Task: estimate the ML-DFT-r2SCAN result for Ba1 Fe16 Ge3 O48 (P2, no. 3).
Answer: interband imaginary permittivity ε″ at 1.5 eV 5.44

Task: estimate the ML-DFT-r2SCAN result for Mg4Tb3Ba (Im-3m).
Answer: interband imaginary permittivity ε″ at 1.5 eV 19.7

Task: estimate the ML-DFT-r2SCAN result for TiNbRh (Cmcm).
Answer: interband imaginary permittivity ε″ at 1.5 eV 40.0

Task: estimate the ML-DFT-r2SCAN result for Al1 La1 Ni2 (Pmmn, no. 59).
Answer: interband imaginary permittivity ε″ at 1.5 eV 26.0

Task: estimate the ML-DFT-r2SCAN result for Zr9Sc3Al6Ga2Si4 (P-1).
Answer: interband imaginary permittivity ε″ at 1.5 eV 24.0

Q: What does ML-DFT-r2SCAN give for Be2 Sc5 (Cmmm, no. 65)?
A: The interband imaginary permittivity ε″ at 1.5 eV is 20.5.

Q: What does ML-DFT-r2SCAN give for Ba4 Pd3 Rh1 (P-3m1, no. 164)?
A: The interband imaginary permittivity ε″ at 1.5 eV is 15.5.

Q: What does ML-DFT-r2SCAN give for Al4 Mg1 Rh3 (Cmcm, no. 63)?
A: The interband imaginary permittivity ε″ at 1.5 eV is 17.0.

Q: What does ML-DFT-r2SCAN give for Mn2Co2NiPtGa2 (P-4m2)?
A: The interband imaginary permittivity ε″ at 1.5 eV is 10.2.

Task: estimate the ML-DFT-r2SCAN result for Ti16AgPdAu6 (P-4m2).
Answer: interband imaginary permittivity ε″ at 1.5 eV 36.5

Q: What does ML-DFT-r2SCAN give for Au5 Mg4 Rh1 (C2/m, no. 12)?
A: The interband imaginary permittivity ε″ at 1.5 eV is 23.4.

Task: estimate the ML-DFT-r2SCAN result for Cu1 Ta1 Zn1 (P-6m2, no. 187).
Answer: interband imaginary permittivity ε″ at 1.5 eV 27.4

Q: What does ML-DFT-r2SCAN give for Ga1 Ir1 Mn1 Ni1 (I-4m2, no. 119)?
A: The interband imaginary permittivity ε″ at 1.5 eV is 37.6.

Task: estimate the ML-DFT-r2SCAN result for Al1 Cu1 Si1 Sn1 (P-3m1, no. 164).
Answer: interband imaginary permittivity ε″ at 1.5 eV 26.9

Q: What does ML-DFT-r2SCAN give for Cr2In3PPt6 (P312)?
A: The interband imaginary permittivity ε″ at 1.5 eV is 26.6.

Q: What does ML-DFT-r2SCAN give for GdY8Th3AgAu3 (Pmmm)?
A: The interband imaginary permittivity ε″ at 1.5 eV is 26.3.